Surrogate-model predictions for possibly hypothetical materials (not simulated directly)

ML-r²SCAN+rVV10 with HSE06 band edges run on O7 Os1 Sb2 in No. 52, nitrogen-for-osmium substitution (N(Os)) (remark: further charges may be stable) finished: (+/0) donor level above the valence band = 0.58 eV
ML-HSE06 run on Ca1 Sc2 Te4 in No. 12, manganese-for-tellurium substitution (Mn(Te)) (remark: further charges may be stable) finished: (+/0) donor level above the valence band = 0.64 eV
ML-HSE06 run on Tl2TiS3 in C2/c, Zr on Tl's site (remark: further charges may be stable) finished: (+/0) donor level above the valence band = 1.48 eV
ML-HSE06 run on Hf2 O6 Rb1 Y1 in No. 10, oxygen interstitial (O(i)) (remark: further charges may be stable) finished: (+/0) donor level above the valence band = 0.80 eV